Estimated by a model fitted to DFT

## 4H-SiC (P63mc), nearest-neighbor pair of a chromium interstitial and aluminum on the silicon site
ML-estimated HSE06 results
remark: shallow levels aren't counted
0/-1 ionization level above the VBM: 3.02 eV

## Si (silicon), substitutional Al neighboring a vanadium interstitial defect
surrogate HSE06 results
binding energy for Al_Si^- + vanadium_i^+ ⇌ (Al_Si–vanadium_i)^0 (> 0 is attractive): 0.71 eV